Ca₆AgNi (#139) was studied in ML-r²SCAN, where its absorption cross section per unit volume of a small sphere in water from 700 to 1350 nm equals 5.7 μm²/μm³.
Al₁₀Ga₇Ge₃Rh₁₈ (#189) was studied in ML-r²SCAN, where its absorption cross section per unit volume of a small sphere in water from 700 to 1350 nm equals 5.5 μm²/μm³.
Within ML-r²SCAN, Hf2Zn8InGa (F-43m) is found to have an absorption cross section per unit volume of a small sphere in water from 700 to 1350 nm of 2.6 μm²/μm³.
Within ML-r²SCAN, Sr₃Fe₂Si₄ (#12) is found to have an absorption cross section per unit volume of a small sphere in water from 700 to 1350 nm of 6.8 μm²/μm³.
LiZn (Fd-3m) was studied in ML-r²SCAN, where its absorption cross section per unit volume of a small sphere in water from 700 to 1350 nm equals 1.1 μm²/μm³.
Nb₅Mo₄Mn (#123) was studied in ML-r²SCAN, where its absorption cross section per unit volume of a small sphere in water from 700 to 1350 nm equals 3.7 μm²/μm³.
Rh2TaAl (P4/mmm) was studied in ML-r²SCAN, where its absorption cross section per unit volume of a small sphere in water from 700 to 1350 nm equals 6.1 μm²/μm³.
Within ML-r²SCAN, Sc₃RhIn₂ (#65) is found to have an absorption cross section per unit volume of a small sphere in water from 700 to 1350 nm of 6.1 μm²/μm³.